Properties predicted by machine learning for possibly hypothetical materials (not simulated directly)

Sc₄Ni₃Ga₁₆ [#123] | ML-DFT (r2SCAN) | K0: 100 GPa
Ba₈U₂Zn₂N₉ [#8] | ML-DFT (r2SCAN) | K0: 51 GPa
GeSi₃₈BC₃₉As [#1] | ML-DFT (r2SCAN) | K0: 226 GPa
In₂(C₂O₄)(HAsO₃)₂·4H₂O [#2] | ML-DFT (r2SCAN) | K0: 33 GPa